Estimated by a model fitted to DFT

ML-predicted r2SCAN predicts that Cu(i) with charge 0 in zinc-blende BAs has a migration barrier of 1.07 eV.
ML-estimated HSE06 predicts that H at an interstitial site as a nearest neighbour of an extra C atom between lattice sites in Hf0.5Zr0.5O2 in hafnia's polar orthorhombic form, with Hf and Zr in alternate (001) planes has a binding energy of the pair in charge state +1 of 0.64 eV.
ML-predicted HSE06 predicts that a complex of Fe replacing an In atom and an extra, interstitial Cu atom in CuAu-type InGaAs2 (an ordered alloy) (remark: shallow levels aren't counted) has a thermodynamic +1/0 level above the valence band of 0.05 eV.
estimated HSE06 gives substitutional Ag on the C sublattice next to Re substituting for Si in 3C-SiC (remark: shallow levels aren't counted) a ε(+2/+1) referenced to the valence band edge of 0.7 eV.
surrogate r2SCAN predicts that O_int [0] in C in Fd-3m (diamond-cubic) has a migration barrier of 3.35 eV.
surrogate HSE06 gives a nearest-neighbor pair of a Na_i interstitial and In on the Zr site in monoclinic ZrO2 a binding energy for all-neutral constituents of 4.99 eV.
ML-predicted HSE06 predicts that one Ta atom in place of a host Si atom and Y on the Si sublattice on neighbouring sites in zircon, ZrSiO4 has a binding energy in the neutral charge state of 4.82 eV.
ML-HSE06 gives C on Hf's site next to Sn on Hf's site in monoclinic HfO2 in P21/c (remark: shallow levels aren't counted) a thermodynamic charge transition level (+2/+1) from the valence band of 0.46 eV.
ML-r2SCAN predicts that Co(i)^0 in TiO2 in P42/mnm (rutile) has a diffusion barrier of 0.5 eV.
ML-estimated HSE06 gives substitutional Ge on the Zn site adjacent to a vacant S site in zinc-blende ZnS a binding energy (positive if they attract) (Ge_Zn(0) + v_S(0) → Ge_Zn–v_S(0)) of 1.23 eV.
ML-predicted HSE06 gives Be occupying one Si site in the first coordination shell of F substituting for O in orthorhombic Si2N2O an association energy for Be_Si(-2) + F_O(-1) → Be_Si–F_O(-3) of -1.23 eV.
surrogate r2SCAN predicts that interstitially diffusing Pd in charge state +2 in YOF (rhombohedral) has a kinetic barrier to long-range diffusion of 1.92 eV.
ML-predicted HSE06 predicts that Si at an interstitial site next to one P atom in place of a host O atom in α-quartz SiO2 has a binding energy with pair and constituents neutral of 3.33 eV.
ML-estimated HSE06 gives the N_i defect in the first coordination shell of the Y_Ga substitutional defect in wurtzite GaN in P63mc a charge-conserving binding energy for Y_Ga(0) + N_i(+1) → Y_Ga–N_i(+1) of 0.03 eV.
estimated HSE06 gives a complex of chlorine in place of one phosphorus atom and gallium on the phosphorus site in zinc-blende InP in F-43m a binding energy of the pair in charge state +2 of 0.32 eV.
ML-estimated HSE06 predicts that an iron interstitial beside substitutional carbon on the tungsten sublattice in 2H-WSe2 has an energy gain upon C_W(-1) + Fe_i(+1) → C_W–Fe_i(0) of 1.82 eV.